According to ML-r2SCAN+U, Ni1 O6 Pa1 Ra2 (C2/m, No. 12) has an estimated energy band gap of 0.65 eV.

According to ML-HSE06, F18 Hf1 Mg1 Zn2 Zr2 (Cmme, No. 67) has an ε_inf of 2.21.

According to ML-r2SCAN with hybrid band edges, the a-Sm0.7Ba0.3O1.35/monolayer WS2 heterojunction (remark: a learned potential made the glass; this method failed a lab check; 4f levels left out) has an electron injection barrier of 2.98 eV.

At the ML-r2SCAN+rVV10 level, the (11-20) surface of Br4 O1 Rb6 (R-3c, No. 167) shows a surface formation energy of 0.24 J m-2.